# Estimates from a network trained on simulations for known or invented materials

Compound & Space group & System & Theory & Remark & Result \\
\hline
Zr$_3$Au/AlGaN$_2$(10-10) stack & - & - & ML-r2SCAN with HSE06 band edges & this method failed a lab check & Schottky barrier to the conduction band 1.5 eV \\
Ca$_4$OPSb & I4mm, No. 107 & (110)-oriented surface, from the bulk band edges & ML-r2SCAN meta-GGA & - & E$_{vac}$ − E$_{VBM}$ 2.5 eV \\